Estimates, from a fitted model

Columns: ML-estimated formation enthalpy [eV/atom]; ML-estimated shear modulus [GPa]; ML-estimated volume per atom [Å³/atom]
HfAlRu2, -0.80, 110, 15.0
CaSn2, -0.51, 23, 29
HSi2, 0.02, 23, 17.7
GdBiO3, -2.51, 43, 15.6
Rb2CuO2, -1.23, 14, 21
Nd2(CO3)3, -2.52, 35, 12.1
RbYb3F10, -4.06, 34, 14.2
Rb3O2, -1.19, 10, 25
LuPbCl7, -1.63, 7.9, 29
CsBrO2F2, -1.19, 6.6, 21
K3As7, -0.37, 7.7, 31
Cmcm ScGe0.95P0.05, -0.94, 62, 18.9
Na2EuSiO4, -2.86, 38, 13.8
Na2ZrBe3Br12, -1.47, 6.1, 30
HfBr4, -1.58, 6.7, 33
Ca8Zr2Pt9O30, -2.00, 75, 11.6
Rb2CrS4, -1.02, 7.4, 29
Ce0.95La0.05I3O9, -1.13, 23, 15.6
DyFe0.89Mn1.11, -0.09, 39, 17.8
Cs2KNdCl6, -2.48, 9, 36
DyFeMoBr2O5, -2.18, 20, 18.9
MnSn, -0.09, 42, 18.7
SOF2, -1.56, 3.6, 16.3
LaGd, -0.05, 18, 35